Estimates, from a fitted model

# ML-estimated average atomic volume [Å^3]; ML-estimated Young's modulus E [GPa]; ML-estimated ΔH_f [eV/atom]
TiZrSb 20 136 -0.77
F6Fe3N3O9Sb2 13.9 56 -1.37
Cs4MnBr6 40 17.3 -1.89
Ga2Ta3 16.6 264 -0.29
CoMgScSn 17.6 122 -0.44
K3RbAs2O6F2 17.6 39.3 -2.15
Ir3P2Rb3 27 44.5 -0.45
BaO24Yb6Zr7 12.9 227 -3.77
Ga3NiPr 18.0 124 -0.66
HfTlPS5 24 37.0 -0.93
monoclinic F6GaKNi (space group P2_1/c, no. 14) 13.4 74 -2.77
Ba2F2S3Si 23 58 -2.65
LaZn3 21 83 -0.36
C7Cl4FHg2I9O 29 10.7 -0.09
BaSb2Te4 35 38.5 -0.62
CsO7P2Y 16.5 64 -3.01
Eu5SnH8TeNCl3 18.2 48.0 -1.24
tetragonal As4Cu2FeO12 (space group P4/nbm, no. 125) 12.8 74 -1.29
orthorhombic AlFeO5Sr2 (space group Ima2, no. 46) 13.1 160 -2.89
La3CoInSe7 26 61 -1.61
Hf0.96Zr0.04NiSb 17.7 164 -0.68
Cl4F3Mo3Rb 22 26.5 -1.77
BC6F4N4NaRb6 19.7 24.3 -1.17
Ge2PrW2 18.6 169 -0.37